Crystal; Symmetry; Theory; Remark; Result
RbTi(Zr2O4)2·5H2O; P21/m; ML-r2SCAN+U+rVV10; -; predicted energy band gap 1.59 eV
amorphous Hf43La31Al23Ti3 oxide; -; ML-r2SCAN meta-GGA; a learned potential made the glass; ε_s 19.0
V3B2/InAs(100); -; ML-r2SCAN meta-GGA; -; interfacial energy 1.34 J m⁻²
Zn17HgTe9As9Pt(110); P-1; ML-RPBE; -; O adsorption energy (RPBE) 1.00 eV
VRh on Si(111); -; ML-r2SCAN with HSE06 band edges; this method failed a lab check; n-type Schottky barrier 0.54 eV
ZrSiTe/1L-BiOBr; -; ML-r2SCAN+rVV10; -; W_ad (unrelaxed) 0.21 J m⁻²
amorphous Ge20As54Te26; -; ML-r2SCAN+rVV10; a learned potential made the glass; density (d) 5.10 g cm⁻³
FeIr4In3; R3; ML-r2SCAN meta-GGA; -; compression modulus 195 GPa